Machine-learning estimates, not calculations

Fm-3m NaBr(110) on Fd-3m CoCr2O4(110) was studied in estimated r²SCAN+rVV10, where its work of separation equals 0.76 J/m².